According to ML-DFT (r2SCAN), tetragonal MnGe2Ir5 in No. 139 has a cohesive energy of the solid of 6.0 eV per atom.